ML-r2SCAN+rVV10 gives amorphous Al37Si37Zr15B11 oxynitride with 64% N (remark: a learned potential made the glass) a mass density ρ_m of 3.41 g/cm^3.

ML-r2SCAN+U predicts that Ba2CrLaTe6 (space group No. 225) has a bulk modulus K of 41.1 GPa.

ML-r2SCAN and r2SCAN+rVV10 gives BiCs2Ge4 (space group No. 126) a static dielectric constant of 13.5.

ML-r2SCAN+rVV10 with HSE06 band edges predicts that the trigonal SnSe2(0001)/cubic CdS(111)A heterojunction, coincidence cell 2 has a valence-band edge of the film above that of the substrate of -0.55 eV.